Machine-learning estimates, not calculations

Crystal; Functional; Remark; Work of separation [J/m²]
rock-salt ThSe(100)/trigonal BaZnO2(01-12) stack; ML-predicted r²SCAN+rVV10; this method failed a lab check: work of separation; 1.66
P4132 Nb3Al2C(110) on Pm-3m FeNi3(110); ML-predicted r²SCAN+rVV10; -; 3.97